Estimates, from a fitted model

Columns: ML-estimated bulk modulus B [gigapascals]; ML-estimated Debye temperature [K]; ML-estimated average atomic volume [Å³]
LaCo4Sb12 = 90 300 22.6
NbAs0.9P0.1 = 180 460 17.26
Cs4ZnCl6 = 14 140 34.9
Au1.2Ag1.8As = 90 160 18.04
NaCu1.98Ag0.02 (Fd-3m) = 67 280 15.94
Sr4Ge3C = 45 260 27.2
Ni2S = 140 370 12.52
WNbIr = 310 340 15.87
ZrI5 = 9 110 41.6
CaBiIO2 = 41 200 21.8
PrSbO3 = 79 300 15.99
LiScGe2O6 = 100 520 11.79
HPt = 210 260 8.83
Na1.8K0.2MgRu2O6 = 100 430 11.68
Co3Sn1.94Ba0.06S2 = 110 340 15.75
PrPt2H20 (Fd-3m) = 21 250 9.75